| formula | space group | system | theory | remark | ionization energy [eV] |
|---|---|---|---|---|---|
| AlMgSmS$_4$ (100) | No. 126 | - | ML-r2SCAN+rVV10 | 4f levels left out | 6.76 |
| CaMgN$_4$ (11$\bar{1}$) | No. 14 | - | ML-r²SCAN | - | 3.55 |
| BiPtBaCs$_3$ (001) | No. 31 | - | ML-r²SCAN | - | 1.91 |
| Sb5Ga3O12 | R-3 | (01-12) surface | ML-r²SCAN | - | 5.94 |
| Ra2SrTi2O7 | I4/mmm | (001) surface | ML-r²SCAN | - | 3.06 |
| HgSc2Se4(1 1 4) surface | I-4m2, no. 119 | - | ML-r2SCAN+rVV10 | - | 5.79 |
| Na2SrGeS4 | Fmm2 | (100) surface | ML-r²SCAN | - | 6.00 |
| TiSi$_2$O$_6$ (100) | No. 96 | - | ML-r²SCAN | - | 7.45 |
| ordered Ga$_{0.5}$Al$_{0.5}$Se$_{0.5}$S$_{0.5}$ (01$\bar{1}$5) | No. 156 | - | ML-r2SCAN+rVV10 | - | 5.83 |
| ordered Zn$_{0.5}$Cd$_{1.5}$I$_4$Br$_8$Si (0001) | No. 164 | - | ML-r2SCAN+rVV10 | - | 6.42 |
| IrNi$_2$CuO$_6$ (001) | No. 1 | - | ML-r2SCAN+U | - | 5.77 |
| Bi$_2$Cu$_3$RbNa$_2$ (0001) | No. 166 | - | ML-r²SCAN | - | 2.53 |
| Ca4NiO5 | P3m1 | (11-20) surface | ML-r²SCAN | - | 3.40 |
| Pd$_9$Cu$_2$ZnRb$_6$Se$_{15}$ (110) | No. 12 | - | ML-r²SCAN | - | 4.15 |
| VPa$_2$S$_6$ (11$\bar{3}$) | No. 12 | - | ML-r2SCAN+rVV10 | - | 5.50 |
| (PO)$_2$(SO$_4$)$_2$·H$_2$O (001) | No. 2 | - | ML-r2SCAN+U+rVV10 | - | 8.63 |
| Zn$_3$BN$_3$ (11$\bar{2}$0) | No. 161 | - | ML-r²SCAN | - | 4.58 |
| GdCeI$_4$Br$_2$ (001) | No. 5 | - | ML-r²SCAN | - | 5.98 |
| Ra3SeO6 | R-3 | (01-15) surface | ML-r²SCAN | - | 3.99 |
| SnLiAs$_3$O$_9$ (01$\bar{1}$) | No. 2 | - | ML-r2SCAN+rVV10 | - | 6.76 |
| Bi3Sb5Te2Se7S3 | P21/m | (102) surface | ML-r2SCAN+rVV10 | - | 5.32 |
| CdAg$_2$GeTe$_4$ (102) | No. 121 | - | ML-r2SCAN+rVV10 | - | 5.32 |
| NaY2Mg2AsSe4 | C2/m | (31-2) surface | ML-r²SCAN | - | 4.66 |
| Mo$_2$SnO$_8$ (010) | No. 13 | - | ML-r²SCAN | - | 8.98 |
| silver indium selenide (201) | No. 115 | - | ML-r²SCAN | - | 5.63 |
| GdHBr$_2$ (10$\bar{1}$0) | No. 194 | - | ML-r2SCAN+rVV10 | - | 6.94 |
| Si5Te4N4 | Pmc21 | (001) surface | ML-GGA-PBEsol | - | 4.68 |
| HfCdF$_6$ (100) | No. 225 | - | ML-r²SCAN | - | 9.90 |
| Sn$_3$As$_2$O$_8$ (0001) | No. 166 | - | ML-r²SCAN | - | 5.62 |
| NbO$_5$Sb (100) | No. 92 | - | ML-r²SCAN | - | 8.01 |
| Na$_2$GeTeSe$_2$ (110) | No. 44 | - | ML-r2SCAN+rVV10 | - | 5.18 |
| CuBiP$_2$Se$_6$ (0001) | No. 163 | - | ML-r2SCAN+rVV10 | - | 5.53 |